Q: What does ML-DFT (r2SCAN) give for CaCuPt₄Zn₂ (R-3m, no. 166)?
A: The reflectivity (650 nm) is 60.9 %.

Q: What does ML-DFT (r2SCAN) give for ScZrNi₂As₂ (I-42d, no. 122)?
A: The reflectivity (650 nm) is 41.4 %.

Q: What does ML-DFT (r2SCAN) give for BiSc₂Te₂ (P-62c, no. 190)?
A: The reflectivity (650 nm) is 39.7 %.

Task: estimate the ML-DFT (r2SCAN) result for L12 UIn₃.
Answer: reflectivity (650 nm) 64.4 %

Q: What does ML-DFT (r2SCAN) give for Hf2Sn2WAu (Pmm2)?
A: The reflectivity (650 nm) is 49.8 %.

Task: estimate the ML-DFT (r2SCAN) result for La2Mg2In4Si4RuRh9 (P4/mmm).
Answer: reflectivity (650 nm) 52.8 %

Q: What does ML-DFT (r2SCAN) give for La₃TeGa₂ (P4/mmm, no. 123)?
A: The reflectivity (650 nm) is 53.1 %.

Q: What does ML-DFT (r2SCAN) give for Y6Nb2Ag (Immm)?
A: The reflectivity (650 nm) is 58.0 %.

Task: estimate the ML-DFT (r2SCAN) result for ordered TiGa₁.₅Al₀.₅ (Cmmm, no. 65).
Answer: reflectivity (650 nm) 52.8 %

Task: estimate the ML-DFT (r2SCAN) result for Y₄Au₉Ga₁₃ (P-6m2, no. 187).
Answer: reflectivity (650 nm) 61.4 %

Task: estimate the ML-r2SCAN+rVV10 result for AlBaGa2 (I4/mcm).
Answer: reflectivity (650 nm) 55.6 %

Q: What does ML-DFT (r2SCAN) give for Hf₈Zr₈TeC₁₂ (Fmm2, no. 42)?
A: The reflectivity (650 nm) is 45.8 %.

Task: estimate the ML-DFT (r2SCAN) result for Tm₂Au (I4/mcm, no. 140).
Answer: reflectivity (650 nm) 59.9 %

Q: What does ML-r2SCAN+rVV10 give for Ba₂TbS₃ (P-3m1, no. 164)?
A: The reflectivity (650 nm) is 8.2 %.

Task: estimate the ML-DFT (r2SCAN) result for Sr₇Ti₂Si₂Ni₂ (P3m1, no. 156).
Answer: reflectivity (650 nm) 46.0 %

Task: estimate the ML-DFT (r2SCAN) result for Tb₄ZnSi₃ (Pmm2, no. 25).
Answer: reflectivity (650 nm) 42.1 %

Task: estimate the ML-DFT (r2SCAN) result for Sr2AuFe6Si4 (R-3m).
Answer: reflectivity (650 nm) 50.5 %

Q: What does ML-DFT (r2SCAN) give for Zr5Nb6Al (P-6m2)?
A: The reflectivity (650 nm) is 63.7 %.

Task: estimate the ML-DFT (r2SCAN) result for Mg2Pd4Ir2B (I4/mmm).
Answer: reflectivity (650 nm) 61.6 %

Q: What does ML-DFT (r2SCAN) give for NaCl-type cobalt monohydride?
A: The reflectivity (650 nm) is 60.1 %.

Task: estimate the ML-DFT (r2SCAN) result for Mg₆RhAg (I4/mmm, no. 139).
Answer: reflectivity (650 nm) 68.1 %

Task: estimate the ML-DFT (r2SCAN) result for YMg4ScIn4Ga5 (Pmmm).
Answer: reflectivity (650 nm) 73.7 %

Q: What does ML-DFT (r2SCAN) give for Ti₃Zn₄Co₆Sb₈Rh₃ (Cmcm, no. 63)?
A: The reflectivity (650 nm) is 52.3 %.

Q: What does ML-DFT (r2SCAN) give for Ba15Co2Cu7As7N9 (Cm)?
A: The reflectivity (650 nm) is 31.4 %.